Properties predicted by machine learning for possibly hypothetical materials (not calculations)

We ran ML-DFT-r2SCAN on Ca in Ru at 400 K and found that its grain boundary segregation free energy is -1.20 eV.

We ran ML-DFT-r2SCAN on a-Si0.54La0.46O1.77 (remark: a learned potential made the glass) and found that its predicted electronic band gap taking tail states into account is 4.56 eV.

We ran ML-r²SCAN+rVV10 on amorphous zirconium potassium calcium oxynitride (Zr0.53K0.32Ca0.15O0.657N0.476) (remark: a learned potential made the glass) and found that its volumetric mass density is 4.28 g/cm³.

When Ni2Cu3AlLa4 in No. 12 is calculated with ML-DFT-r2SCAN, the bulk modulus B is 60 GPa.